formula, symmetry, method, hole mass [m_e]
Rb2K3CuAs2, P63/mmc, ML-r²SCAN+rVV10, 3.18
CsLiCeS3, "P21/m, monoclinic", ML-r²SCAN, 3.8
Li2VO(SO4)2, "P212121, orthorhombic", ML-r²SCAN+U, 15.6
CoSc7Cl12, "R-3, rhombohedral", ML-r²SCAN, 4.0
Ge26H30O10, "P-1, triclinic", ML-r²SCAN+rVV10, 2.03
YAlN2, Pna21, ML-r²SCAN, 1.72
Sc2H33C27N4O9, "P-3m1, trigonal", ML-r²SCAN+rVV10, 11.3
RbMoO3F, "P21/m, monoclinic", ML-r²SCAN, 8.9